KNbO3/Pb0.5Sr0.5HfO3 heterojunction on Ba0.5Ca0.5HfO3(001) by an ML model of a dielectric-dependent hybrid+SOC (remark: this method failed a lab check) → hole barrier from the first layer into the second -0.52 eV
β-Al0.75In0.5Ga0.75O3/β-Al1.25In0.5Ga0.25O3 on β-Al0.25Ga1.75O3(010) by an ML model of a dielectric-dependent hybrid+SOC (remark: this method failed a lab check) → hole barrier from the first layer into the second 0.19 eV
β-Ga1.25Al0.75O3/β-Al0.25In0.5Ga1.25O3 heterojunction on β-Al0.75In0.25GaO3(001) by an ML model of a dielectric-dependent hybrid+SOC (remark: this method failed a lab check) → hole barrier from the first layer into the second -0.25 eV
SrTiO3/BaSnO3 heterojunction on NdGaO3(001) by an ML model of a dielectric-dependent hybrid+SOC (remark: this method failed a lab check) → hole barrier from the first layer into the second 0.84 eV
KTaO3/SrHfO3 heterojunction on BaTiO3(001) by an ML model of a dielectric-dependent hybrid+SOC (remark: this method failed a lab check) → hole barrier from the first layer into the second 0.23 eV
β-Al0.25In0.25Ga1.5O3/β-Ga0.75Al1.25O3 heterojunction on β-In0.5Ga1.5O3(001) by an ML model of a dielectric-dependent hybrid+SOC (remark: this method failed a lab check) → hole barrier from the first layer into the second 0.19 eV
Ag0.5K0.5TaO3/SrSn0.75Hf0.25O3 heterojunction on LaGaO3(001) by an ML model of a dielectric-dependent hybrid+SOC (remark: this method failed a lab check) → hole barrier from the first layer into the second 0.91 eV
LaScO3/KSb0.25Ta0.75O3 heterojunction on PrScO3(001) by an ML model of a dielectric-dependent hybrid+SOC (remark: this method failed a lab check) → hole barrier from the first layer into the second 0.18 eV